To the reader: each result here is what a machine-learned model estimates the named functional would give, not a calculation or measurement. Some random noise has been added.

Estimated pair binding energy (neutral defects, positive = bound) for Ba on Si's site next to Mg on Si's site in zinc-blende SiGe (F-43m, an ordered alloy) (estimated hybrid DFT (HSE06)): 1.1 eV.
For the cumulative binding energy of a vacant site bordered by three Zn and one P in substitutional positions in diamond cubic Si (Fd-3m) (remark: all defects neutral), estimated hybrid DFT (HSE06) yields 6.95 eV.
For the pairing energy for neutral defects (isolated defects minus complex) for the Zr-Li pair (Zr$_{\mathrm{Ge}}$–Li$_{\mathrm{i}}$) in zinc-blende SiGe (F$\bar{4}$3m, No. 216, alloy in an ordered configuration), the estimated hybrid DFT (HSE06) value is 1.0 eV.
This section concerns a nearest-neighbor Ru(i)–Na(Si) pair in zinc-blende Si0.5Ge0.5 (F-43m, cubic, alloy with ordered site occupancy), whose Eb for neutral defects (energy released on pairing) in estimated hybrid DFT (HSE06) is about 2.4 eV.
System: a Pd–W defect pair (Pdᵢ–W_Ge) in diamond-cubic germanium; functional: estimated hybrid DFT (HSE06); E_bind (positive means attraction) for neutral pair from neutral constituents: 1.13 eV.
Checked the estimated hybrid DFT (HSE06) pairing energy (neutral pair from neutral constituents, energy released on pairing) for the complex formed by N in an interstitial position and Na substituting for Si in zincblende SiGe (long-range-ordered alloy) and got about 1.4 eV.
Density functional theory with estimated hybrid DFT (HSE06) puts the incremental binding energy (separate cluster and interstitial minus the combined complex, all neutral) for one Cr atom in an interstitial position attached to a single In4V defect in diamond-cubic Ge (Fd-3m) at 1.7 eV.
Within estimated hybrid DFT (HSE06), the association energy (neutral pair from neutral constituents, positive if bound) for a defect pair of interstitial Co and interstitial Mn in silicon-I comes to 1.3 eV.
If you need the incremental binding energy (separate cluster and interstitial minus the combined complex, all neutral) for a single Ag interstitial trapped by a cluster of one Be substituted next to a vacancy in diamond-cubic germanium, estimated hybrid DFT (HSE06) gives about 3.8 eV.
At the estimated hybrid DFT (HSE06) level, the interstitial binding energy (relative to the existing neutral cluster and a distant neutral interstitial, positive if bound) for the Cl_i defect bound to the S4V cluster in diamond-cubic Ge (Fd-3m) is 2.3 eV.
The entry for a Ni–vacancy defect pair (Ni(i)–V(Si)) in diamond cubic silicon (Fd-3m) records the estimated hybrid DFT (HSE06) pairing energy for neutral defects (energy cost of separating the pair) as 3.2 eV.
If you need the total cluster binding energy for a dopant-vacancy complex of composition ZnN3V in diamond cubic elemental silicon (Fd-3m, No. 227) (remark: all defects neutral), estimated hybrid DFT (HSE06) gives about 9.17 eV.
